# Approximate values from a learned model for real and hypothetical materials

## Mg2FeO4 (space group P21/c)
ML-r2SCAN+U results
remark: without LO-TO splitting
highest zone-center phonon frequency: 712 cm-1